Mg2SiO4 (101) [Pnma] deposited on Ga2O3 (100) [C2/m]
functional: ML-r2SCAN+rVV10 with HSE06 band edges
valence band discontinuity ΔE_v (positive if higher in Mg2SiO4): 0.43 eV

Na2Te (111) [Fm-3m] deposited on GeSb2Te4 (0001) [R-3m]
functional: ML-r2SCAN+rVV10 with HSE06 band edges
valence band discontinuity ΔE_v (positive if higher in Na2Te): -0.21 eV

BaO (100) [Fm-3m] deposited on Ho2O2Se (01-11) [P-3m1]
functional: ML-r2SCAN+rVV10 with HSE06 band edges
remark: 4f levels left out
valence band discontinuity ΔE_v (positive if higher in BaO): -1.21 eV

RbBr (110) [Fm-3m] deposited on AlGaN2 (100) [Pmc21] [wurtzite (11-20)]
functional: ML-r2SCAN+rVV10 with HSE06 band edges
valence band discontinuity ΔE_v (positive if higher in RbBr): -1.20 eV

AlF3 (11-20) [R-3c] deposited on Mg3BN3 (10-10) [P63/mmc]
functional: ML-r2SCAN+rVV10 with HSE06 band edges
valence band discontinuity ΔE_v (positive if higher in AlF3): -6.47 eV

I4/mmm BaO2(001) on Imm2 SrSi6N8(010)
functional: ML-r2SCAN+rVV10 with HSE06 band edges
valence band discontinuity ΔE_v (positive if higher in BaO2): -0.56 eV

Al2Ge2O7 (100) [C2/c] deposited on ZnSiO3 (100) [C2/c]
functional: ML-r2SCAN+rVV10 with HSE06 band edges
valence band discontinuity ΔE_v (positive if higher in Al2Ge2O7): -0.13 eV

Pm-3m KMnF3(110) on I4/mcm AgAuF4(100)
functional: ML-r2SCAN+rVV10 with HSE06 band edges
valence band discontinuity ΔE_v (positive if higher in KMnF3): 0.26 eV

P6/mmm Li3N(10-10) on F-43m InP(111)B, fit 2
functional: ML-r2SCAN+rVV10 with HSE06 band edges
valence band discontinuity ΔE_v (positive if higher in Li3N): 0.16 eV

P-3m1 SrZn2As2(10-11) on P42/mnm TiO2(110)
functional: ML-r2SCAN+rVV10 with HSE06 band edges
valence band discontinuity ΔE_v (positive if higher in SrZn2As2): 3.24 eV

Si (100) [Fd-3m] deposited on ZnS (111)B [F-43m], coincidence cell 2
functional: ML-r2SCAN+rVV10 with HSE06 band edges
valence band discontinuity ΔE_v (positive if higher in Si): 1.64 eV

BaAgP (10-10) [P63/mmc] deposited on Si (100) [Fd-3m]
functional: ML-r2SCAN+rVV10 with HSE06 band edges
valence band discontinuity ΔE_v (positive if higher in BaAgP): 0.38 eV

CdSe (110) [F-43m] deposited on Ge (111) [Fd-3m]
functional: ML-r2SCAN+rVV10 with HSE06 band edges
valence band discontinuity ΔE_v (positive if higher in CdSe): -1.45 eV

ZrS2 (0001) [P-3m1] deposited on ZnGa2O4 (100) [Fd-3m], coincidence cell 2
functional: ML-r2SCAN+rVV10 with HSE06 band edges
valence band discontinuity ΔE_v (positive if higher in ZrS2): 2.85 eV

I-42m Cu2ZnGeS4(001) on P-4m2 AlInP2(100) [zincblende (110)]
functional: ML-r2SCAN+rVV10 with HSE06 band edges
valence band discontinuity ΔE_v (positive if higher in Cu2ZnGeS4): 0.47 eV

R-3m LiRhO2(0001) on Fm-3m Li2S(110)
functional: ML-r2SCAN+rVV10 with HSE06 band edges
valence band discontinuity ΔE_v (positive if higher in LiRhO2): 0.17 eV

Bi2OS2 (001) [P4/nmm] deposited on ZrO2 (100) [Pca21]
functional: ML-r2SCAN+rVV10 with HSE06 band edges
valence band discontinuity ΔE_v (positive if higher in Bi2OS2): 2.42 eV

SiO2 (100) [I-42d] deposited on Ta3N5 (001) [Cmcm]
functional: ML-r2SCAN+rVV10 with HSE06 band edges
valence band discontinuity ΔE_v (positive if higher in SiO2): -2.67 eV

Li3Sb (111) [Fm-3m] deposited on ZnGeAs2 (110) [I-42d]
functional: ML-r2SCAN+rVV10 with HSE06 band edges
valence band discontinuity ΔE_v (positive if higher in Li3Sb): 0.40 eV

As2Te3 (001) [C2/m] deposited on Sr3P2O8 (0001) [R-3m]
functional: ML-r2SCAN+rVV10 with HSE06 band edges
valence band discontinuity ΔE_v (positive if higher in As2Te3): 1.53 eV

ZnS (110) [F-43m] deposited on RbTmS2 (0001) [R-3m]
functional: ML-r2SCAN+rVV10 with HSE06 band edges
remark: 4f levels left out
valence band discontinuity ΔE_v (positive if higher in ZnS): -3.20 eV

Ba2ZnAs2 (110) [Ibam] deposited on SrS (100) [Fm-3m]
functional: ML-r2SCAN+rVV10 with HSE06 band edges
valence band discontinuity ΔE_v (positive if higher in Ba2ZnAs2): 2.39 eV

TiS2 (0001) [P-3m1] deposited on InGa3N4 (010) [Cm] [wurtzite (11-20)]
functional: ML-r2SCAN+rVV10 with HSE06 band edges
valence band discontinuity ΔE_v (positive if higher in TiS2): 0.35 eV

CuAlS2 (110) [I-42d] deposited on ScAlN2 (010) [Pmc21] [wurtzite (10-10)]
functional: ML-r2SCAN+rVV10 with HSE06 band edges
valence band discontinuity ΔE_v (positive if higher in CuAlS2): 0.82 eV